Approximate values: calculated results with some random noise added.

Result for Li in an interfacial interstitial site of the Ge-on-Si(110) heterostructure (2D concentration of 1.59×10¹⁴ atoms per cm²), approximate hybrid DFT (HSE06) level, energy change on moving the impurity from bulk silicon to the interface: -0.07 eV.
For the P-doped a-Ti$_{0.50}$(Si,Ge)0.50/Si$_{0.5}$Ge$_{0.5}$ contact (sample 22, dopant on Ge site 3 in plane 4, with 2 Ge and 2 Si neighbors), the approximate r²SCAN (VASP, unrelaxed) dopant segregation energy referenced to the bulk is about -0.21 eV.
Entry for Zn hopping between interstitial positions in C (Fd-3m, diamond-cubic, q = +2): approximate DFT (r2SCAN) three-dimensional migration energy = about 0.67 eV.
As for the In$_{0.5}$Ga$_{0.5}$P$_{0.375}$Sb$_{0.625}$/In$_{0.9375}$Al$_{0.0625}$P$_{0.75}$Sb$_{0.25}$ heterojunction on a (001) GaAs$_{0.1875}$Sb$_{0.8125}$ substrate, the conduction band step from In$_{0.5}$Ga$_{0.5}$P$_{0.375}$Sb$_{0.625}$ to In$_{0.9375}$Al$_{0.0625}$P$_{0.75}$Sb$_{0.25}$ with approximate HSE06+SOC comes out at -0.38 eV.
Approximate r²SCAN+rVV10 with HSE06 band edges hole Schottky barrier for monolayer SnSe2 on Cu(111) (remark: this method failed a lab check: a barrier's change between two contacts, against spectra): about 0.93 eV.
For C2/m MgV2O6(001) on Pna21 ZnGeN2(100), the valence band step from ZnGeN$_2$ to MgV$_2$O$_6$ expected from approximate r²SCAN+rVV10 with HSE06 band edges is about -2.03 eV.
For a system consisting of In0.875Ga0.125P/GaAs0.625P0.375 on Al0.1875Ga0.8125As(001), the approximate HSE06+SOC conduction band step from In$_{0.875}$Ga$_{0.125}$P to GaAs$_{0.625}$P$_{0.375}$ is about 0.33 eV.
This section concerns Al3Ga on amorphous SiO2 (remark: a learned potential made the glass), whose work of separation W$_{sep}$ without relaxation in approximate DFT (r2SCAN) is about 0.97 J/m².
Our approximate DFT (r2SCAN) estimate of the binding energy E$_b$ for (C$_{O}$–N$_{O}$)$^{-3}$ formed from C$_{O}^{-2}$ + N$_{O}^{-1}$ (energy released on pairing) for the N-C pair (N$_{O}$–C$_{O}$) in ordered Hf$_{0.5}$Zr$_{0.5}$O$_2$ (Pc, ordered alloy phase) (remark: a level of C_O–N_O may be missing) is -0.44 eV.
In the approximate hybrid DFT (HSE06) description of the In-Ge pair (In$_{Si}$–Ge$_{Si}$) in diamond cubic Si (Fd-3m) (remark: Ge_Si–In_Si(0) may not be converged), the (0/-1) CTL above the VBM is 0.65 eV.
